Crystal  Space group  Theory  Resistivity at 300 K [μΩ cm]
monoclinic Ca4 Pt2 Sr1  P21/m, No. 11  ML-r2SCAN  33.1
monoclinic Dy5 S6  C2/m, No. 12  ML-r2SCAN  26.5
orthorhombic B1 N1 Ti2  Pmna, No. 53  ML-r2SCAN  31.2
Ta3N2  R-3m  ML-r2SCAN  20.2
Mg2Sc12Ga2Cu2Ni6C5  P4mm  ML-PBEsol  39.5
orthorhombic As1 C4 Th3  I222, No. 23  ML-r2SCAN  77
hexagonal Al3 Ga1 Zn4 Zr4  P63/mmc, No. 194  ML-PBEsol  45.4
cubic In1 Nb1 Rh2  Fm-3m, No. 225  ML-r2SCAN  103
monoclinic Ba6 Ca2 Ge6 N6 Sr1  Cm, No. 8  ML-r2SCAN  74
YScRhIr  F-43m  ML-PBEsol  6.5
Sc8Ti3MnCuNi  F-43m  ML-r2SCAN  229
Mg3NiAu4  P4/mmm  ML-r2SCAN  8.8
Sc2InN  R-3m  ML-r2SCAN  22.5
orthorhombic Au1 Ca4 N2  Cmcm, No. 63  ML-r2SCAN  52
orthorhombic In20 Pd5 Sc2 Y3  Cmcm, No. 63  ML-r2SCAN  30.2
antiperovskite Ni3InN  -  ML-r2SCAN  25.5